1. KWO2F3 [#74]: ML-hybrid DFT (HSE06) predicted direct gap Eg,dir with spin-orbit coupling included 5.7 eV
2. C7H8CuBrY2O2 [#2]: ML-r2SCAN+rVV10 predicted direct gap Eg,dir with spin-orbit coupling included 2.7 eV
3. NaY3Ta3CuSe7 [#8]: ML-DFT (r2SCAN) predicted direct gap Eg,dir with spin-orbit coupling included 0.6 eV
4. Ta3Nb3BiP3O24 [Pm]: ML-hybrid DFT (HSE06) predicted direct gap Eg,dir with spin-orbit coupling included 3.9 eV
5. Ca3ZrS6 [#31]: ML-hybrid DFT (HSE06) predicted direct gap Eg,dir with spin-orbit coupling included 2.4 eV
6. Ca2MgBiAs [#36]: ML-r2SCAN+rVV10 predicted direct gap Eg,dir with spin-orbit coupling included 0.8 eV
7. Na2GaBiTe4 [C2]: ML-hybrid DFT (HSE06) predicted direct gap Eg,dir with spin-orbit coupling included 1.2 eV
8. Ba2ZrTa2N6 [#139]: ML-DFT (r2SCAN) predicted direct gap Eg,dir with spin-orbit coupling included 0.7 eV
9. LiCu3TiSe4 [P-43m]: ML-DFT (r2SCAN) predicted direct gap Eg,dir with spin-orbit coupling included 1.8 eV
10. CaMgSn2O6 [C2/c]: ML-GW (G0W0 from r2SCAN) predicted direct gap Eg,dir with spin-orbit coupling included 4.7 eV
11. Al3AsTe3 [#8]: ML-GW (G0W0 from HSE06) predicted direct gap Eg,dir with spin-orbit coupling included 1.6 eV
12. ordered ScTe0.5S2.5 [#1]: ML-GW (G0W0 from r2SCAN) predicted direct gap Eg,dir with spin-orbit coupling included 2.2 eV
13. NaRbBeBr4 [P21/m]: ML-r2SCAN+rVV10 predicted direct gap Eg,dir with spin-orbit coupling included 5.0 eV
14. Cs2Sc3TlCl12 [#151]: ML-hybrid DFT (HSE06) predicted direct gap Eg,dir with spin-orbit coupling included 4.7 eV
15. AgGaSiO4 [I-4]: ML-hybrid DFT (HSE06) predicted direct gap Eg,dir with spin-orbit coupling included 4.0 eV
16. Tl2YScS4 [#10]: ML-hybrid DFT (HSE06) predicted direct gap Eg,dir with spin-orbit coupling included 2.3 eV
17. Ca3MoO5 [#4]: ML-DFT (r2SCAN) predicted direct gap Eg,dir with spin-orbit coupling included 0.8 eV
18. Na2TlMg2F7 [#139]: ML-DFT (r2SCAN) predicted direct gap Eg,dir with spin-orbit coupling included 5.3 eV
19. NaBa2TcO6 [#225]: ML-hybrid DFT (HSE06) predicted direct gap Eg,dir with spin-orbit coupling included 2.5 eV
20. Al10SiAg4SeS18 [Cmc21]: ML-r2SCAN+rVV10 predicted direct gap Eg,dir with spin-orbit coupling included 2.7 eV
21. Ti3ZnO7 [#11]: ML-DFT (r2SCAN) predicted direct gap Eg,dir with spin-orbit coupling included 3.0 eV
22. Ca2NiAlF9 [P21]: ML-hybrid DFT (HSE06) predicted direct gap Eg,dir with spin-orbit coupling included 6.7 eV
23. AgTiF4 [#14]: ML-DFT (r2SCAN) predicted direct gap Eg,dir with spin-orbit coupling included 1.1 eV
24. Na2CaThF8 [#119]: ML-hybrid DFT (HSE06) predicted direct gap Eg,dir with spin-orbit coupling included 9.0 eV
25. Na2MgPo2 [#72]: ML-r2SCAN+rVV10 predicted direct gap Eg,dir with spin-orbit coupling included 1.1 eV
26. Ca2ZrS4 [P21/m]: ML-hybrid DFT (HSE06) predicted direct gap Eg,dir with spin-orbit coupling included 2.8 eV
27. SrCa3Y4Tl4Cl24 [#163]: ML-hybrid DFT (HSE06) predicted direct gap Eg,dir with spin-orbit coupling included 5.2 eV
28. Ba2Hf3O8 [#12]: ML-hybrid DFT (HSE06) predicted direct gap Eg,dir with spin-orbit coupling included 5.8 eV
29. GeSi2S6 [#15]: ML-hybrid DFT (HSE06) predicted direct gap Eg,dir with spin-orbit coupling included 3.0 eV
30. La(NO3)3 [#14]: ML-hybrid DFT (HSE06) predicted direct gap Eg,dir with spin-orbit coupling included 5.4 eV
31. MgBeSe2 [#33]: ML-r2SCAN+rVV10 predicted direct gap Eg,dir with spin-orbit coupling included 3.7 eV
32. Ca2TaNbF14 [#2]: ML-GW (G0W0 from r2SCAN) predicted direct gap Eg,dir with spin-orbit coupling included 8.5 eV